Estimated by a model fitted to DFT

Q: What does estimated r2SCAN+rVV10 give for a film of antimony(0001) [R-3m] on Zr2Se(010) [Pnnm]?
A: The work of separation W_sep is 1.5 J m⁻².

Q: What does estimated r2SCAN+rVV10 give for a film of Co2FeGa(100) [Fm-3m] on trichromium silicide (100) [Pm-3n]?
A: The work of separation W_sep is 4.8 J m⁻².

Q: What does estimated r2SCAN+rVV10 give for a film of thallium(10-10) [P6_3/mmc] on gold(111) [Fm-3m]?
A: The work of separation W_sep is 1.5 J m⁻².

Q: What does estimated r2SCAN+rVV10 give for a film of PdCu3(111) [Pm-3m] on NdZn(111) [Pm-3m]?
A: The work of separation W_sep is 2.9 J m⁻².